Predictions of a model fitted to DFT for materials that may not exist (not simulated directly):

Compound	Space group	System	Theory	Remark	Result
Hf1 Mg2 O4	Fd-3m	O monovacancy (V_{O}), at the defect's most favorable μ limit	ML-r²SCAN with HSE06 band edges	further charges may be stable	defect formation energy with E_F halfway between the VBM and CBM 0.92 eV
amorphous Ti0.61Sr0.35Al0.04O0.49N0.76	-	-	ML-r²SCAN+rVV10	a learned potential made the glass	mass density (ρ) 4.16 g/cc
Be1 Hg1 Te2	I-42d	Te-on-Hg antisite (Te_{Hg})	ML-HSE	further charges may be stable	charge-state transition level (+1/0) referenced to the VBM 0.39 eV
Ge2 Pt2 Sr1	I4/mmm	(001)-oriented surface	ML-r²SCAN	-	electron work function 1.89 eV